Every entry in this file is a machine-learned estimate of what the listed functional would return, not a calculated or measured result. Some random noise has been added.

Modelling iridium(111) deposited over F at a dose of 3.7e14 cm^-2 on V-terminated vanadium diboride (0001) (aluminium diboride type) (remark: not checked against measurements) with surrogate r2SCAN, one finds that the film-substrate work of separation (including relaxation, with the impurity remaining on the surface where it is more stable) is about 2.9 J m⁻².
In the surrogate r2SCAN+rVV10 description of the silver(001)/hafnium carbide (001) (rock salt type) interface after the addition of 2/3 ML of B (remark: this method has passed no lab check, and failed one on pairs that react), the work of separation (relaxed, with the impurity staying on whichever surface gives the lower energy) is 2.40 J m⁻².
Estimated relaxed work of separation (cost per unit area of detaching the film, with the impurity on the more favourable face) for the CuAu(101)/tungsten trioxide (001) (monoclinic tungsten trioxide type) interface with 10.2 atoms of Si per square nanometre (remark: this method failed a lab check: a work of adhesion's change between two substrates) (surrogate r2SCAN+rVV10): 1.1 J m⁻².
The surrogate r2SCAN data give the impurity-modified work of separation for an overlayer of molybdenum(110) on zirconium nitride (110) (rock salt type) with 5.6e14 B atoms per square centimetre at the buried interface (remark: not checked against measurements) as 3.8 J m⁻².
Q: What is the surrogate r2SCAN+rVV10 work of separation after relaxation for rhodium(111) on zirconia(-111) (baddeleyite structure) with Cl impurities at 1.1e15 cm⁻² between them (remark: this method failed a lab check: a work of adhesion's change between two substrates)? A: about 0.6 J m⁻².
At the surrogate r2SCAN level, the separation energy per unit area (after relaxation, impurity kept on the side that minimizes the energy) for the interface between nickel(001) and PdCoO2(01-12) (delafossite type) containing an amount of C equivalent to 0.45 ML (remark: not checked against measurements) is 1.20 J m⁻².
The relaxed separation work for the sodium(110)/zirconia(111) (baddeleyite structure) boundary decorated with an amount of B equivalent to 1.38 ML (remark: not checked against measurements), according to surrogate r2SCAN, is 0.6 J m⁻².
Here the relaxed adhesion energy (work per area to split the interface, minimized over which surface keeps the impurity) for niobium monoxide (110) (niobium monoxide type) coated with tungsten(110), with 1.2e15 Cl atoms per square centimetre at the boundary (remark: this method has passed no lab check, and failed one on pairs that react) is given by surrogate r2SCAN+rVV10 as 2.1 J m⁻².
The surrogate r2SCAN+rVV10 functional places the impurity-modified work of separation for the tin(100)/silica(111) (α-cristobalite structure) stack with O at 13.3 atoms per nm² between the layers (remark: this method failed a lab check: a work of adhesion's change between two substrates) at 0.5 J m⁻².
In this work, the film-substrate work of separation (including relaxation, with the impurity remaining on the surface where it is more stable) for the interface between nickel(111) and bismuth oxide (-101) (bismite type) containing C at an areal density of 11.6 nm^-2 (remark: this method failed a lab check: a work of adhesion's change between two substrates) at the surrogate r2SCAN+rVV10 level is about 0.78 J m⁻².
In surrogate r2SCAN+rVV10, the work of separation after relaxation associated with an interface holding a sheet density of 8.6e14 B atoms per cm² between osmium(0001) and vanadium monoboride (111) (CrB type) (remark: this method has passed no lab check, and failed one on pairs that react) is 5.4 J m⁻².
